Surrogate-model predictions

crystal, case, theory, result
3C-SiC, nearest-neighbour configuration of a vacancy left by a missing Si atom and As at a site normally held by C, estimated HSE06, "complex binding energy, As_C(+1) + v_Si(-1) + e⁻ → As_C–v_Si(-1) 3.48 eV"
monoclinic HfO2, Li_Hf-Mg_Hf complex, ML-HSE06, fixed-charge binding energy for Li_Hf(-3) + Mg_Hf(-2) → Li_Hf–Mg_Hf(-5) -1.08 eV
θ-Al2O3, Ta_Al-Mn_i complex, ML-HSE06, binding energy for E_F pinned at mid-gap -0.52 eV
wurtzite GaN, complex of lithium on the gallium site and yttrium replacing a gallium atom, ML-estimated HSE06, binding energy (positive if they attract) (Li_Ga(-2) + Y_Ga(0) → Li_Ga–Y_Ga(-2)) 0.16 eV